# Estimates from a network trained on simulations for real and hypothetical materials (not calculations)

ML-r²SCAN+rVV10 gives Fm-3m Li2Te(111) on Cmcm InPO4(011) (remark: this method failed a lab check) an ideal work of separation of 0.89 J/m2.
ML-r²SCAN+rVV10 gives Fm-3m ScS(100) on Fm-3m InTe(100) (remark: this method failed a lab check) an ideal work of separation of 0.88 J/m2.
ML-r²SCAN+rVV10 gives body-centered cubic W(100) on an orthorhombic Ba₂PdF₆(100) substrate (remark: this method failed a lab check) an ideal work of separation of 1.92 J/m2.
ML-r²SCAN+rVV10 gives Fm-3m Au(100) on Pm-3m Ca3BiN(110) (remark: this method failed a lab check) an ideal work of separation of 1.41 J/m2.
ML-r²SCAN+rVV10 gives P63/mmc Ti(0001) on R-3m LiCoO2(0001) (remark: this method failed a lab check) an ideal work of separation of 2.04 J/m2.
ML-r²SCAN+rVV10 predicts that cubic SrPd₂(110) on a cubic CsF(100) substrate (remark: this method failed a lab check) has an ideal work of separation of 0.76 J/m2.
ML-r²SCAN+rVV10 gives face-centered cubic Pt(100) on a cubic Rb₂Se(110) substrate (remark: this method failed a lab check) an ideal work of separation of 1.43 J/m2.
ML-r²SCAN+rVV10 predicts that I-4 Zr3Te(100) on P4mm PbTiO3(210) (remark: this method failed a lab check) has an ideal work of separation of 2.79 J/m2.